# Surrogate-model predictions (not calculations)

With ML-r2SCAN on a learned potential's paths, we obtain for interstitial O diffusion in monoclinic Zr₆C₃O₂ [C2/m] (path: the easiest) a barrier height for migration of 2.48 eV. With ML-HSE06 on a learned potential's paths, we obtain for Sr migration by the interstitial mechanism in SrHf2MgO6 [R-3] (charge: 2, path: the easiest) a barrier height for migration of 1.58 eV. Calculations on interstitial P diffusion in tetragonal BiFe₂P₂ [I4/mmm] (path: the easiest) with ML-r2SCAN on a learned potential's paths yield a barrier height for migration of 0.83 eV. With ML-r2SCAN on a learned potential's paths, we obtain for O vacancy diffusion in monoclinic Fe₂PtO [C2] (path: the easiest) a barrier height for migration of 1.54 eV. Calculations on O vacancy diffusion in monoclinic Zn₃Be₄O₇ [P2₁] (ion charge: -2, path: the easiest) with ML-HSE06 on a learned potential's paths yield a barrier height for migration of 1.65 eV. With ML-r2SCAN on a learned potential's paths, we obtain for I vacancy diffusion in tetragonal Sr₂ScO₃I [P4/nmm] (ion charge: 2, path: the easiest) a barrier height for migration of 1.22 eV. With ML-r2SCAN on a learned potential's paths, we obtain for O vacancy diffusion in orthorhombic Ba₃Ru₂O₇ [Ccce] (path: the easiest) a barrier height for migration of 1.64 eV. With ML-r2SCAN on a learned potential's paths, we obtain for Ni migration by the interstitial mechanism in Ni7ZnP2 [I4/mmm] (path: the easiest) a barrier height for migration of 0.52 eV. With ML-r2SCAN on a learned potential's paths, we obtain for Zn migration by the vacancy mechanism in Na3Sr2Ca2Zn3P3O20 [P21/c] (charge: 2, path: the easiest) a barrier height for migration of 1.48 eV. Calculations on interstitial Na diffusion in monoclinic Lu(NaF)(BF₄)₂F [P2₁/m] (ion charge: 1, path: the easiest) with ML-r2SCAN on a learned potential's paths yield a barrier height for migration of 0.60 eV. Calculations on interstitial Al diffusion in zinc-blende AlSb (ion charge: 3, path: the easiest) with ML-r2SCAN on a learned potential's paths yield a barrier height for migration of 0.81 eV. With ML-HSE06 on a learned potential's paths, we obtain for Sr vacancy diffusion in trigonal SrMg₂P₂ [P3̄m1] (ion charge: 3, path: the easiest) a barrier height for migration of 1.59 eV.